Machine-learning estimates, not calculations

{"compound": "P6₃/mcm Hf₅Si₃(10-11) grown on R-3m RbHoS₂(10-14)", "method": "ML-r2SCAN+rVV10", "remark": "this method failed a lab check: work of separation", "work of separation [J/m²]": 1.46}